Properties predicted by machine learning (not simulated directly)

Q: What does ML-HSE06 give for triclinic Li₃V₂Cu₂HO₈ [No. 2]?
A: The clamped-ion dielectric permittivity ε(∞) is 3.7.

Task: estimate the ML-r2SCAN result for orthorhombic Sr₂Zn₇ (171) [No. 63].
Answer: vacuum work function 3.1 eV

Q: What does ML-r2SCANh give for tetragonal HgZnSi₂As₃Sb [No. 123] (remark: without LO-TO splitting)?
A: The maximum zone-center phonon frequency (no LO-TO splitting) is 401 cm^-1.

Q: What does ML-r2SCAN give for triclinic Pt₆NiB₃ [No. 1]?
A: The ΔH_f is -0.2 eV atom⁻¹.

Task: estimate the ML-HSE06 result for rhombohedral TlNdTe₂ (11-20) [No. 166] (from the bulk band edges) (remark: 4f levels left out).
Answer: valence band maximum below the vacuum level 4.3 eV

Task: estimate the ML-r2SCAN+rVV10 result for Sc(0001) on Ta2O5(100) (B-type pentoxide structure) (remark: this method failed a lab check).
Answer: work of interfacial separation per unit area 3.3 J/m^2

Task: estimate the ML-r2SCAN result for PdLa on a hafnium oxide substrate (remark: a learned potential made the glass).
Answer: work of separation with slabs frozen at the interface geometry 2.7 J/m^2

Q: What does ML-r2SCAN with HSE06's shift give for amorphous Si₁₃.₈Sn₁₃.₈Al₆.₉O₆₅.₅ (remark: a learned potential made the glass; this method failed a lab check)?
A: The predicted optical band gap E_g from the Tauc plot is 3.7 eV.